Surrogate-model predictions for real and hypothetical materials:

When lanthanum scandate/LaAl0.5Sc0.5O3, pseudomorphic on BaTiO3(001) is calculated with an ML model of a dielectric-dependent hybrid + spin-orbit coupling (remark: this method failed a lab check), the hole barrier from the first layer into the second is 0.00 eV. When PbHf0.75Ti0.25O3/sodium antimonate, pseudomorphic on CaSnO3(001) is calculated with an ML model of a dielectric-dependent hybrid + spin-orbit coupling (remark: this method failed a lab check), the hole barrier from the first layer into the second is 1.73 eV. When BaHf0.5Ge0.5O3/SrSn0.5Ti0.5O3, pseudomorphic on LaSc0.5Lu0.5O3(001) is calculated with an ML model of a dielectric-dependent hybrid + spin-orbit coupling (remark: this method failed a lab check), the hole barrier from the first layer into the second is -0.05 eV. When barium stannate/Ba0.5Sr0.5Zr0.25Hf0.75O3, pseudomorphic on KTa0.75Nb0.25O3(001) is calculated with an ML model of a dielectric-dependent hybrid + spin-orbit coupling (remark: this method failed a lab check), the hole barrier from the first layer into the second is -0.21 eV. When K0.5Na0.5Nb0.75Sb0.25O3/Ba0.5Sr0.5Sn0.75Ge0.25O3, pseudomorphic on YInO3(001) is calculated with an ML model of a dielectric-dependent hybrid + spin-orbit coupling (remark: this method failed a lab check), the hole barrier from the first layer into the second is 0.16 eV. When β-(In0.125Ga0.875)2O3/β-(Al0.625Ga0.375)2O3, pseudomorphic on β-AlIn0.25Ga0.75O3(010) is calculated with an ML model of a dielectric-dependent hybrid + spin-orbit coupling (remark: this method failed a lab check), the hole barrier from the first layer into the second is 0.04 eV. When strontium stannate/Ba0.5Sr0.5Sn0.25Ti0.75O3, pseudomorphic on Ba0.5Pb0.5Zr0.5Ge0.5O3(001) is calculated with an ML model of a dielectric-dependent hybrid + spin-orbit coupling (remark: this method failed a lab check), the hole barrier from the first layer into the second is -0.75 eV. When β-(Al0.625Ga0.375)2O3/β-(Al0.75In0.25)2O3, pseudomorphic on β-Al0.5Ga1.5O3(001) is calculated with an ML model of a dielectric-dependent hybrid + spin-orbit coupling (remark: this method failed a lab check), the hole barrier from the first layer into the second is -0.02 eV. When PbSnO3/KNb0.25Sb0.75O3 on SrTiO3(001) is calculated with an ML model of a dielectric-dependent hybrid + spin-orbit coupling (remark: this method failed a lab check), the hole barrier from the first layer into the second is 1.11 eV. When sodium antimonate/calcium titanate, pseudomorphic on SrTiO3(001) is calculated with an ML model of a dielectric-dependent hybrid + spin-orbit coupling (remark: this method failed a lab check), the hole barrier from the first layer into the second is -0.93 eV. When Ca0.5Pb0.5TiO3/sodium tantalate, pseudomorphic on SrTiO3(001) is calculated with an ML model of a dielectric-dependent hybrid + spin-orbit coupling (remark: this method failed a lab check), the hole barrier from the first layer into the second is 1.67 eV. We ran an ML model of a dielectric-dependent hybrid + spin-orbit coupling on β-AlIn0.25Ga0.75O3/β-Al1.25In0.5Ga0.25O3 on β-AlIn0.25Ga0.75O3(−201) (remark: this method failed a lab check) and found that its hole barrier from the first layer into the second is -0.18 eV.